Estimates, from a fitted model

For each compound: ML-estimated elastic constant C12 [GPa]; ML-estimated melting point [K]; ML-estimated thermal conductivity λ [W/(cm K)]
Li0.01K0.99F 14.5 1103 0.052
IrSe 107 1579 0.191
LuSc₄Ni₇ 94 1427 0.198
BaY₀.₂Gd₀.₈Mn₂O₅ 107 1910 0.0241
cesium hexabromoselenate 10.0 899 0.00498
FeIr3 223 2131 0.347
Cd₂Si (No. 225) 42.1 859 0.105
Ti₁.₆₅Ni₀.₃₅ (No. 221) 95 1476 0.127
P6/mmm ErSi1.57Sn0.1 59 1677 0.143
Rb3As5O9 13.7 748 0.0161
CuGe₃S₇ 21.5 910 0.0260
F₂ 3.57 78.0 0.0233
thulium(III) bromide 9.8 1174 0.0131
BaCaO2 58 2335 0.0301
V₃.₂₁Ga₀.₇₉ 107 1685 0.106
Fm-3m Pd0.96Cu0.04 167 1737 0.68